Predictions of a model fitted to DFT for materials that may not exist (not calculations).

* Cl-doped hcp-Co at 600 K: ML-r2SCAN free energy of segregation to grain boundaries -1.11 eV
* iridium in platinum at 900 K: ML-r2SCAN free energy of segregation to grain boundaries 0.05 eV